| compound | symmetry | functional | absorption coefficient at 589 nm from direct transitions [per μm] |
|---|---|---|---|
| monoclinic Ba3 Ga3 O15 Sb2 V1 | C2/c | ML-r²SCAN shifted to the HSE06 gap | 0.0 |
| monoclinic Ce1 K3 La2 O6 | C2/m | ML-r²SCAN+U shifted to the HSE06 gap | 0.0 |
| rhombohedral Cl6 In2 Na1 Nb1 | R3 | ML-r²SCAN+U shifted to the HSE06 gap | 0.2 |
| monoclinic O13 Sn3 V2 Zn2 | Cc | ML-r²SCAN shifted to the HSE06 gap | 0.0 |
| tetragonal Ac1 S2 Tl1 | P4/mmm | ML-r²SCAN+rVV10 shifted to the HSE06 gap | 0.2 |
| tetragonal Co1 Ge2 O4 | P4$_{1}$22 | ML-r²SCAN+U shifted to the HSE06 gap | 0.0 |
| PbMoF6 | P312 | ML-r²SCAN+U shifted to the HSE06 gap | 0.0 |
| monoclinic O8 Re1 Sr4 V1 | C2 | ML-r²SCAN+U shifted to the HSE06 gap | 5.4 |
| triclinic Ca3 Cr4 Mg1 O16 | P$\bar{1}$ | ML-r²SCAN shifted to the HSE06 gap | 0.0 |
| tetragonal Cl1 K1 O1 Rb2 | P4/mmm | ML-r²SCAN+rVV10 shifted to the HSE06 gap | 1.4 |
| triclinic C$_{9}$H$_{15}$NS$_{4}$ | P$\bar{1}$ | ML-r²SCAN+rVV10 shifted to the HSE06 gap | 0.0 |
| triclinic C$_{24}$H$_{26}$O$_{6}$Mo$_{2}$ | P$\bar{1}$ | ML-r²SCAN+rVV10 shifted to the HSE06 gap | 0.0 |
| monoclinic Cl8 Pu2 Rb1 Tl1 | P2/m | ML-r²SCAN+rVV10 shifted to the HSE06 gap | 0.0 |
| monoclinic Bi3 S6 Sc1 | P2$_{1}$/m | ML-r²SCAN shifted to the HSE06 gap+SOC | 13.5 |
| monoclinic C$_{10}$H$_{10}$F$_{2}$Hf$_{2}$S | Cc | ML-r²SCAN+rVV10 shifted to the HSE06 gap | 0.0 |
| triclinic Hf7 Na14 O39 Pb3 Ti7 | P$\bar{1}$ | ML-r²SCAN shifted to the HSE06 gap | 0.0 |
| orthorhombic Ba4 Mn1 O8 Ta1 | Cmmm | ML-r²SCAN+U shifted to the HSE06 gap | 0.0 |
| RbHfV3CrO10 | P-1 | ML-r²SCAN+U shifted to the HSE06 gap | 0.1 |
| DyMnO3 | Pnma | ML-r²SCAN+U shifted to the HSE06 gap | 0.0 |
| monoclinic Cd3 F6 H8 O10 S2 Se4 | P2$_{1}$/c | ML-r²SCAN+rVV10 shifted to the HSE06 gap | 0.0 |
| monoclinic Bi2 K3 Te6 U1 | C2/m | ML-r²SCAN+rVV10 shifted to the HSE06 gap | 2.3 |
| triclinic Al1 Li1 O8 Si3 | P$\bar{1}$ | ML-r²SCAN shifted to the HSE06 gap | 0.0 |
| monoclinic O5 P1 Tc1 U1 | C2/c | ML-r²SCAN shifted to the HSE06 gap | 0.0 |
| NH4Ba2(InO3)F2 | R3 | ML-r²SCAN+rVV10 shifted to the HSE06 gap | 0.0 |